Estimates, from a fitted model

Columns: ML-estimated thermal conductivity [W/m·K]; ML-estimated bulk modulus [GPa]; ML-estimated Young modulus [GPa]
Dy6V2Cr2CuO18 2.0 160 176
Bi6FeNi 5.2 53 45.6
ScLaSe3 1.3 68 80
Sb6Br7 0.8 17 20.3
Pb0.94In0.06Te 1.6 40 58
TeCu3ClO3 0.9 47 40.8
ZrPtSb 5.0 140 122
TeSO4 2.2 36 49.9